- As2MnMo (space group Pmn21, no. 31): ML-DFT-r2SCAN intraband plasma frequency 2.11 eV
- BaCaMgSbAs (space group Cmc21), Rb on Ba's site: ML-r2SCAN+rVV10 with HSE06 band edges (remark: further charges may be stable) acceptor level (0/-1) above E_v 0.00 eV
- Co3Ga3Mo2O18W (space group C2/c, no. 15): ML-r2SCAN+U effective mass of electrons 3.6 m_0
- O7Pd2V2 (space group C2/c, no. 15), (100) facet, from the bulk band edges: ML-DFT-HSE06 ionisation energy 7.15 eV
- In0.125Al0.6875Ga0.1875N/Al0.8125In0.1875N heterojunction on a (0001) GaN substrate: ML-HSE06 + spin-orbit coupling (remark: this method failed a lab check) valence band offset of In0.125Al0.6875Ga0.1875N with respect to In0.1875Al0.8125N -0.04 eV
- Al3Ag3Po2TeO3 (space group I4): ML-r2SCAN+rVV10 lattice contribution to the thermal conductivity at 300 K (directional average, single isotope per element, r2SCAN + BTE) 1.07 W m-1 K-1
- Mg0.3125Hg0.6875S/gallium phosphide heterojunction on a (110) GaAs substrate: ML-HSE06 + spin-orbit coupling (remark: this method failed a lab check) conduction band offset of GaP with respect to Hg0.6875Mg0.3125S 1.01 eV
- Pr2Ru2S7 (space group Fd-3m, no. 227), neutral Ru vacancy, Ru-rich chemical potentials: ML-DFT-r2SCAN formation energy 2.55 eV